Machine-learning estimates

Compound & Method & Remark & Result \\
\hline
ZnS$_{0.375}$Se$_{0.3125}$Te$_{0.3125}$/GaSb$_{0.8125}$P$_{0.1875}$ interface, coherently strained to (001)-oriented InP & ML-HSE06 + spin-orbit coupling & this method failed a lab check & valence band step from GaP$_{0.1875}$Sb$_{0.8125}$ to ZnS$_{0.375}$Se$_{0.3125}$Te$_{0.3125}$ -1.09 eV \\
AlSb$_{0.3125}$As$_{0.6875}$/Hg$_{0.625}$Zn$_{0.375}$S$_{0.75}$Te$_{0.25}$ interface, coherently strained to (001)-oriented InP & ML-HSE06 + spin-orbit coupling & this method failed a lab check & valence band step from Hg$_{0.625}$Zn$_{0.375}$S$_{0.75}$Te$_{0.25}$ to AlAs$_{0.6875}$Sb$_{0.3125}$ 0.32 eV \\
In$_{0.6875}$Al$_{0.3125}$As$_{0.875}$P$_{0.125}$/InSb$_{0.4375}$As$_{0.5625}$ interface, coherently strained to (001)-oriented In$_{0.9375}$Ga$_{0.0625}$As & ML-HSE06 + spin-orbit coupling & this method failed a lab check & valence band step from InAs$_{0.5625}$Sb$_{0.4375}$ to In$_{0.6875}$Al$_{0.3125}$As$_{0.875}$P$_{0.125}$ -0.60 eV \\
Al$_{0.125}$In$_{0.875}$P/In$_{0.0625}$Al$_{0.25}$Ga$_{0.6875}$As$_{0.4375}$Sb$_{0.5625}$ interface, coherently strained to (001)-oriented InP & ML-HSE06 + spin-orbit coupling & this method failed a lab check & valence band step from In$_{0.0625}$Al$_{0.25}$Ga$_{0.6875}$As$_{0.4375}$Sb$_{0.5625}$ to In$_{0.875}$Al$_{0.125}$P -0.85 eV \\
In0.75Ga0.25As/In0.4375Al0.4375Ga0.125As0.3125P0.6875 on InP(001) & ML-HSE06 + spin-orbit coupling & this method failed a lab check & valence band step from In$_{0.4375}$Al$_{0.4375}$Ga$_{0.125}$As$_{0.3125}$P$_{0.6875}$ to In$_{0.75}$Ga$_{0.25}$As 0.44 eV \\
Ga$_{0.5}$In$_{0.5}$P/AlSb$_{0.3125}$As$_{0.6875}$ interface, coherently strained to (001)-oriented In$_{0.25}$Ga$_{0.75}$As & ML-HSE06 + spin-orbit coupling & this method failed a lab check & valence band step from AlAs$_{0.6875}$Sb$_{0.3125}$ to In$_{0.5}$Ga$_{0.5}$P -0.34 eV \\
In$_{0.3125}$Al$_{0.6875}$As$_{0.6875}$Sb$_{0.3125}$/In$_{0.8125}$Ga$_{0.1875}$As$_{0.0625}$P$_{0.9375}$ interface, coherently strained to (001)-oriented In$_{0.1875}$Al$_{0.8125}$As & ML-HSE06 + spin-orbit coupling & this method failed a lab check & valence band step from In$_{0.8125}$Ga$_{0.1875}$As$_{0.0625}$P$_{0.9375}$ to In$_{0.3125}$Al$_{0.6875}$As$_{0.6875}$Sb$_{0.3125}$ 0.61 eV \\
Cd$_{0.75}$Hg$_{0.25}$Te/Cd$_{0.5625}$Hg$_{0.4375}$Te interface, coherently strained to (001)-oriented MgTe & ML-HSE06 + spin-orbit coupling & this method failed a lab check & valence band step from Hg$_{0.4375}$Cd$_{0.5625}$Te to Hg$_{0.25}$Cd$_{0.75}$Te -0.09 eV \\
Ga$_{0.875}$Al$_{0.125}$Sb/GaSb$_{0.5625}$As$_{0.4375}$ interface, coherently strained to (001)-oriented In$_{0.5}$Al$_{0.5}$As & ML-HSE06 + spin-orbit coupling & this method failed a lab check & valence band step from GaAs$_{0.4375}$Sb$_{0.5625}$ to Al$_{0.125}$Ga$_{0.875}$Sb 0.35 eV \\
Ga$_{0.0625}$In$_{0.9375}$As/Ga$_{0.4375}$In$_{0.5625}$As interface, coherently strained to (110)-oriented InAs & ML-HSE06 + spin-orbit coupling & this method failed a lab check & valence band step from In$_{0.5625}$Ga$_{0.4375}$As to In$_{0.9375}$Ga$_{0.0625}$As -0.11 eV \\
In0.875Ga0.125As/Al0.5625Ga0.4375As0.25Sb0.75 on GaSb(001) & ML-HSE06 + spin-orbit coupling & this method failed a lab check & valence band step from Al$_{0.5625}$Ga$_{0.4375}$As$_{0.25}$Sb$_{0.75}$ to In$_{0.875}$Ga$_{0.125}$As -0.24 eV \\
zinc telluride/InP$_{0.9375}$As$_{0.0625}$ interface, coherently strained to (001)-oriented In$_{0.25}$Ga$_{0.75}$As & ML-HSE06 + spin-orbit coupling & this method failed a lab check & valence band step from InAs$_{0.0625}$P$_{0.9375}$ to ZnTe 0.57 eV \\